A machine-learned model estimated all of the following values to approximate the stated functional; they are not calculations or measurements. Some random noise has been added.

In the estimated HSE06 description of a dopant-vacancy complex of composition Si3V in Ge after capturing interstitial Hf (remark: all defects neutral), the interstitial-to-cluster binding energy is 3.70 eV.
Our estimated HSE06 estimate of the pair stabilization energy (energy saved by combining two neutral defects into a neutral complex) for the Ru_Si substitutional defect paired with a vacancy at nearest-neighbour distance in Si (Fd-3m) is about 2.5 eV.
Using estimated HSE06, we find that the total neutral-cluster binding energy for a monovacancy with one Sn and one Se substituted in its first shell in silicon is 3.8 eV.
Question: For the Ga_Si substitutional defect with Ti occupying one Si site as its nearest neighbour in Si (Fd-3m), what is the neutral-pair binding energy (positive when the pair is more stable than its separate neutral parts) in estimated HSE06? Answer: 0.16 eV.
We report the estimated HSE06 pairwise binding energy for the Nb_i defect paired with a single In atom replacing Si at nearest-neighbour distance in SiGe (F-43m) (remark: all defects neutral) as 1.39 eV.
Checked the estimated HSE06 pair dissociation energy (energy needed to split the neutral pair into isolated neutral defects) for the N_Si substitutional defect immediately neighbouring a single Ta atom replacing Ge in SiGe, ordered as zinc blende (the real alloy is random) and got 2.7 eV.
Note that the estimated HSE06 complex binding energy (sum of the two neutral formation energies minus that of the neutral pair) for SiGe, ordered as zinc blende (the real alloy is random) containing the Sn-on-Ge substitution and Cu at an interstitial site as nearest neighbours is 0.1 eV.
Property: trapping energy (energy released when the neutral cluster binds one more neutral interstitial); system: a complex of one vacancy and two Se on adjoining lattice sites in Ge (Fd-3m) after capturing an interstitial Ni atom; estimated HSE06 value: 2.48 eV.
The overall binding energy for the Be2SnV cluster in germanium (remark: all defects neutral), according to estimated HSE06, is 1.8 eV.
The estimated HSE06 value of the pair binding energy (neutral charge states, negative if unbound) for a single Zn interstitial next to the Cd-on-Si substitution in Si is about 1.7 eV.
Note that the estimated HSE06 pair stabilization energy (energy saved by combining two neutral defects into a neutral complex) for Cu at a site normally held by Si paired with one Zr atom in place of a host Si atom at nearest-neighbour distance in SiGe, ordered as zinc blende (the real alloy is random) is 1.09 eV.
Checked the estimated HSE06 binding energy (drop in energy from two distant neutral defects to one neutral pair) for a single Re atom replacing Si next to the Sr_Si substitutional defect in silicon and got 2.2 eV.
Note on the Be-on-Si substitution in the first coordination shell of the Si monovacancy in SiGe (F-43m): binding energy (separated minus paired, all defects neutral) with estimated HSE06 is 0.7 eV.
The estimated HSE06 association energy (energy released on pairing, with all species neutral) for the In-on-Ge substitution in the first coordination shell of the P_Ge substitutional defect in germanium is 1.3 eV.
The estimated HSE06 total association energy (energy released when the vacancy and all dopants come together, all species neutral) for the vacancy-centred Se3BeV cluster in germanium is about 7.59 eV.
